Surrogate-model predictions

KSmS₂(10-14) (R-3m)/Sb₂Se₃(101) (Pnma) junction by ML-estimated r2SCAN+rVV10 → interface separation energy 0.36 J m-2
Fe₃Al(100) (Fm-3m)/ZrPtGe(101) (Pnma) junction by ML-estimated r2SCAN+rVV10 → interface separation energy 4 J m-2